Machine-learning estimates, not calculations

At the estimated r2SCAN+rVV10 level, Pm-3m ThRh3(100) on R-3m Ba2NF(10-14) (remark: this method failed a lab check: work of separation) shows a work of separation per unit area of 2.3 J m⁻².